The following values are all machine-learning estimates of the named functional's results, rather than calculations or measurements. Some random noise has been added.

Estimated relaxed film-substrate work of separation for Au(111) on monoclinic tungsten trioxide-type WO3(001) with 9.2 atoms/nm² of H where the two meet (remark: this method failed a lab check: a work of adhesion's change between two substrates) (surrogate r2SCAN+rVV10): 0.39 J/m².
For the segregation energy (dopant energy at the best interface site minus that inside the semiconductor) for the Te-on-Si substitution at the interface of CoAl on Si(001) (remark: an idealized interface), the surrogate r2SCAN value is -1.64 eV.
For Al(001) bonded to cubic perovskite-type SrVO3(110) with 1.2e15 N atoms per square centimetre in between (remark: this method has passed no lab check, and failed one on pairs that react), surrogate r2SCAN+rVV10 gives the interfacial work of separation (both surfaces relaxed, impurity retained by the one that binds it more strongly) as about 2.1 J/m².
With exchange and correlation described by surrogate r2SCAN, the work of separation (relaxed, with the impurity staying on whichever surface gives the lower energy) for Sb(0001) on TiO2(110) (rutile structure) with N at 0.83 monolayer coverage where the two meet (remark: not checked against measurements) is 0.0 J/m2.
We consider wurtzite BeO with substitutional As on the Be site sitting right next to N at a site normally held by O, for which the surrogate HSE06 pair dissociation energy (energy needed to split the neutral pair into isolated neutral defects) is about 8.5 eV.
For CuZn(110) in contact with HfO2(111) (baddeleyite structure) across an interface containing 12.3 atoms/nm² of C (remark: this method failed a lab check: a work of adhesion's change between two substrates), we find the surrogate r2SCAN+rVV10 relaxed adhesion energy (work per area to split the interface, minimized over which surface keeps the impurity) to be 0.3 J/m².
The relaxed work of separation (cost per unit area of detaching the film, with the impurity on the more favourable face) for wurtzite-type AlN(11-20) covered first with an amount of C equivalent to 1/4 ML and then with Ta(110) (remark: not checked against measurements), according to surrogate r2SCAN, is about 1.8 J/m2.
For the Sb/SiGe(110) interface with one Ag atom in an interstitial position (remark: an idealized interface), the best-site segregation energy (interface minus semiconductor interior) at the surrogate r2SCAN level of theory is about -2.7 eV.
According to surrogate r2SCAN, the interfacial segregation energy (energy at the preferred interface site, taking the semiconductor interior as zero) for one P atom in place of a host Ge atom at the plane of contact between Tl and Ge(111) (remark: an idealized interface) equals -1.1 eV.
Entry for interstitial Co at the interface of Si(110) with an overlayer of Na (bcc) (remark: an idealized interface): surrogate r2SCAN bulk-to-interface segregation energy = -1.6 eV.
[surrogate HSE06] The neutral binding energy (referenced to the two isolated neutral defects, positive if pairing is favoured) for SiGe, ordered as zinc blende (the real alloy is random) containing interstitial B and Fe at a site normally held by Si as nearest neighbours is 3.6 eV.
Surrogate r2SCAN | an interface between IrSi (MnP type) and Si(110) containing Bi at a site normally held by Si (remark: an idealized interface) | interfacial dopant segregation energy | about -0.9 eV
Applied to the Se4V complex in silicon after capturing Ni at an interstitial site (remark: all defects neutral), surrogate HSE06 gives the binding energy of the added interstitial as about 0.83 eV.
The table lists the surrogate HSE06 attachment energy (one extra neutral interstitial joining a neutral cluster, positive if bound) for the defect in Si (Fd-3m) made by adding interstitial Ag to a cluster of two S substituted next to a vacancy as about 3.91 eV.
The table lists the surrogate r2SCAN work of adhesion (energy per area to part the interface into relaxed surfaces, leaving the impurity where the energy is lower) for a film of Cd(0001) on M′-fergusonite-type YTaO4(-111) with H at a coverage of 1/4 ML at the interface (remark: not checked against measurements) as about 0.13 J/m2.
The binding energy (neutral pair relative to its separate neutral parts, positive if bound) for a pair of adjacent defects in silicon comprising an extra Ta atom between lattice sites and substitutional In on the Si site, according to surrogate HSE06, is 1.7 eV.
This section concerns a single Pd atom replacing Ge and Al at a site normally held by Si on neighbouring sites in SiGe, ordered as zinc blende (the real alloy is random), whose neutral-pair binding energy in surrogate HSE06 is 0.7 eV.
Question: For a defect pair in cubic BN with N at an interstitial site next to Re on the B sublattice, what is the defect-pair binding energy (all species neutral, positive for attraction) in surrogate HSE06? Answer: 1.33 eV.
